At the ML-r²SCAN with hybrid band edges level, In0.8Ta0.2O1.03N0.44 on 4H-SiC (remark: a learned potential made the glass; this method failed a lab check) shows a conduction band offset (In0.8Ta0.2O1.03N0.44 relative to 4H-SiC) of -1.83 eV. At the ML-DFT-r2SCAN level, amorphous 96.9ZrO2-3.1La2O3 (mol%) (remark: a learned potential made the glass) shows a total dielectric constant (electronic + ionic) of 24.4.